Estimated by a model fitted to DFT

| Compound | Space group | Case | Method | Remark | Energy of the +2/0 transition above the valence band top [eV] |
|---|---|---|---|---|---|
| wurtzite GaN | P63mc | F at an interstitial site adjacent to the N monovacancy | surrogate HSE06 | shallow levels aren't counted | 1.19 |